These calculated values have been blurred a little, so none is exact.

The entry for the sulfur dopant replacing silicon at film site 1, next to 4 Ti and 1 Si atoms, in sample 1 of an amorphous Ti₀.₅₀Si₀.₅₀ contact to silicon records the approximate r²SCAN (VASP, relaxed) segregation energy from the bulk as -2.66 eV.
The approximate r²SCAN (VASP, relaxed) prediction for the segregation energy from the bulk of sample 2 of the Sn-doped a-Ti₀.₆₂Si₀.₃₈/Si contact (dopant on Si site 9 of the film, coordination shell of 8 Ti) is about 0.17 eV.
The segregation energy from the bulk obtained with approximate r²SCAN (VASP, relaxed) for the sulfur dopant occupying germanium site 4 in atomic plane 1, surrounded by 2 Ti, 2 Ge and 1 Si atoms, in sample 19 of the interface between Si₀.₅Ge₀.₅ and amorphous Ti₀.₅₀(Si,Ge)0.50 is -2.26 eV.
The segregation energy from the bulk for Ga for Si in plane 1 (site 1, with 3 Ti, 2 Ge and 1 Si as neighbours) at a contact of amorphous Ti0.62(Si,Ge)0.38 on Si0.5Ge0.5, sample 3, according to approximate r²SCAN (VASP, relaxed, k points: 4), is about -0.34 eV.
Estimated segregation energy from the bulk for Se for Si in plane 1 (site 3, with 2 Ti, 2 Ge and 1 Si as neighbours) at a contact of amorphous Ti0.50(Si,Ge)0.50 on Si0.5Ge0.5, wide sample 3 (approximate HSE06 with spin–orbit coupling): -2.63 eV.
Applied to the B dopant occupying Si site 2 in plane 2 of an amorphous Ti₀.₅₀Si₀.₅₀ contact to Si (1 Ti and 3 Si nearest neighbors, sample 16), approximate r²SCAN (VASP, relaxed) gives the segregation energy from the bulk as -0.38 eV.
For B for Si in plane 1 (site 2, with 2 Ti, 2 Ge and 2 Si as neighbours) at a contact of amorphous Ti0.33(Si,Ge)0.67 on Si0.5Ge0.5, sample 4, the approximate HSE06 with spin–orbit coupling segregation energy from the bulk is about -0.30 eV.
The predicted segregation energy from the bulk for C for Ge in the film (site 24, with 7 Ti as neighbours) at a contact of amorphous Ti0.50(Si,Ge)0.50 on Si0.5Ge0.5, wide sample 6, using approximate r²SCAN (Ansatz, on VASP's structure), is about -0.66 eV.
The segregation energy from the bulk for the indium interstitial at site 1 (2 Ti and 8 Si neighbours) in an amorphous Ti₀.₅₀Si₀.₅₀ contact layer on silicon (sample 10), according to approximate r²SCAN (VASP, relaxed), is -1.17 eV.
We report the approximate r²SCAN (VASP, relaxed, k points: 4) segregation energy from the bulk for the aluminum dopant replacing silicon at site 1 of atomic plane 3 (coordinated by 4 Si) at the interface between silicon and amorphous Ti₀.₅₀Si₀.₅₀, sample 11 as about -0.93 eV.
The approximate r²SCAN (VASP, relaxed) result for the segregation energy from the bulk of P for Si in plane 2 (site 1, with 1 Ge and 3 Si as neighbours) at a contact of amorphous Ti0.50(Si,Ge)0.50 on Si0.5Ge0.5, sample 1 is -0.73 eV.
For the segregation energy from the bulk for the P-on-Si substitution with 1 Ni, 2 Ge and 2 Si neighbours at the a-Ni₀.₅₀(Si,Ge)0.50-on-Si₀.₅Ge₀.₅ contact (layer 2, site 4, sample 4), the approximate r²SCAN (Ansatz, on VASP's structure, k points: 4) value is -1.24 eV.
The predicted segregation energy from the bulk for the selenium dopant replacing silicon at film site 2, next to 5 Ti and 3 Si atoms, in sample 1 of an amorphous Ti₀.₅₀Si₀.₅₀ contact to silicon, using approximate HSE06 with spin–orbit coupling, is about -1.6 eV.
If you need the segregation energy from the bulk for the boron dopant replacing silicon at site 1 of atomic plane 3 (coordinated by 4 Si) at the interface between silicon and amorphous Ti₀.₃₃Si₀.₆₇, sample 4, approximate r²SCAN (Ansatz, unrelaxed) gives -0.28 eV.
When Sn for Si in plane 3 (site 3, with 4 Si as neighbours) at a contact of amorphous Ni0.50Si0.50 on Si, sample 4 is treated with approximate r²SCAN (VASP, relaxed), the segregation energy from the bulk is about 0.06 eV.
Property: segregation energy from the bulk; system: the indium dopant replacing silicon at site 1 of atomic plane 3 (coordinated by 4 Si) at the interface between silicon and amorphous Ti₀.₃₃Si₀.₆₇, sample 4; approximate HSE06 with spin–orbit coupling value: about -0.28 eV.
The segregation energy from the bulk for the sulfur dopant replacing silicon at site 2 of atomic plane 3 (coordinated by 4 Si) at the interface between silicon and amorphous Ti₀.₅₀Si₀.₅₀, sample 21, according to approximate r²SCAN (VASP, relaxed), is about -1.4 eV.
